1. rhombohedral magnesium lutetium oxide (Mg3Lu2O6) (space group R-3c), (0001) facet: ML-r2SCAN VBM depth below vacuum 5.20 eV
2. NdScO3(001) (Pnma)/TbZn(110) (Pm-3m) interface: ML-r2SCAN+rVV10 (remark: this method failed a lab check) work of separation (WoS) 2.25 J/m^2
3. triclinic Mg2CdMnSi3As6S (space group P-1): ML-r2SCANh (remark: without LO-TO splitting) highest optical phonon frequency at Γ 463 cm-1
4. Cu2WS4 (space group I-42m), Nb on W's site: ML-HSE06 (remark: further charges may be stable) (0/-) defect level above the top of the valence band 0.50 eV
5. triclinic ZnP2Au2O2F18(011) surface (space group P-1), from the bulk band edges: ML-r2SCAN+rVV10 VBM depth below vacuum 9.83 eV
6. Si0.68Ta0.32OxNy glass (N/(N+O) = 0.3): ML-r2SCAN+rVV10 (remark: a learned potential made the glass) density 4.65 g/cc
7. As15Ga48S37 glass: ML-HSE06 (remark: a learned potential made the glass) estimated bandgap without tail states 2.48 eV
8. largely disordered TaNb in contact with amorphous HfO2: ML-r2SCAN (remark: a learned potential made the glass; this method failed a lab check) gate electrode EWF 3.73 eV
9. monoclinic niobium rhodium telluride (Nb2RhTe4) (space group C2/m), (100) facet: ML-PBEsol specific surface energy 0.51 J/m^2
10. amorphous Si82Zr8La7B3 oxide: ML-r2SCAN+rVV10 (remark: a learned potential made the glass) Young's modulus of elasticity 63 GPa
11. amorphous Se4Sn48Te48: ML-r2SCAN with HSE06's shift (remark: a learned potential made the glass; this method failed a lab check) estimated Eg (Tauc) 0.44 eV
12. ZrZn3Fe2P2S6 (space group P1), (110) surface: ML-r2SCAN VBM depth below vacuum 5.18 eV
13. monoclinic GdWO4Br(110) surface (space group C2/m), from the bulk band edges: ML-HSE06 VBM depth below vacuum 8.20 eV
14. rhombohedral iron nickel gallium germanide (Fe4Ni8Ga3Ge) (space group R-3m): ML-r2SCAN formation enthalpy -0.23 eV per atom
15. Si0.57Ti0.43O2 glass: ML-r2SCAN+rVV10 (remark: a learned potential made the glass) Young's modulus of elasticity 68 GPa
16. KTaO3/SrZrO3, (001) orientation, at the in-plane lattice constant of Sr0.5Pb0.5Hf0.75Ti0.25O3: an ML model of a dielectric-dependent hybrid with spin–orbit coupling (remark: this method failed a lab check) conduction-band offset (second layer minus the first layer) 1.86 eV
17. RbK2Sc9Te12 (space group P-31m): ML-r2SCAN+rVV10 bulk modulus 43.7 GPa
18. film of Rh(111) on M′-fergusonite-structured YTaO4(−111): ML-r2SCAN+rVV10 with HSE06 band edges barrier height ΦBn 2.27 eV
19. film of CuAu(101) on Al-terminated 211 MAX-structured V2AlC(0001): ML-r2SCAN+rVV10 (remark: this method failed a lab check) interfacial cleavage energy 3.10 J/m^2
20. orthorhombic copper zinc zirconium sulfide (Cu2ZnZr2S5) (space group P212121): ML-r2SCAN ε∞ (r2SCAN) 12.4
21. film of Bi(0001) on MnP-structured PdSi(111): ML-r2SCAN+rVV10 (remark: this method failed a lab check) interfacial cleavage energy 0.98 J/m^2
22. tetragonal Rh-V-In compound Rh2VIn (space group I4/mmm): ML-r2SCAN G 80 GPa
23. Cr in Cu at 900 K: ML-r2SCAN GB segregation free energy -0.30 eV
24. Ba3Zr2MoO9 (space group C2/m): ML-r2SCAN+U (remark: without LO-TO splitting) highest optical phonon frequency at Γ 802 cm-1
25. monoclinic Sb4O(IO3)(AsO4)3 (space group Cm): ML-vdW-DF-cx estimated E_gap 2.03 eV
26. film of Sb(0001) on thortveitite-structured Sc2Si2O7(111): ML-r2SCAN+rVV10 with HSE06 band edges barrier height ΦBn 2.65 eV
27. Au3Al (space group Pmmn): ML-r2SCAN Drude plasma frequency 7.55 eV
28. Hf6WBi2 (space group P-62m), (10-10) surface: ML-r2SCAN work function Φ 3.72 eV
29. ML ZrS3/TiS2: ML-r2SCAN+rVV10 Wad (unrelaxed) 0.27 J/m^2
30. triclinic barium hafnium osmium oxide (Ba24HfOs7O48) (space group P1): ML-r2SCAN G 33.7 GPa
31. orthorhombic zirconium tantalum carbide (Zr2TaC3) (space group Immm), (001) facet: ML-r2SCAN work function Φ 3.38 eV
32. Si2SbAs3 (space group Pbam), Sb migration by the interstitial mechanism, charge: 3, path: the easiest: ML-r2SCAN+rVV10 on a learned potential's paths activation energy for migration 0.41 eV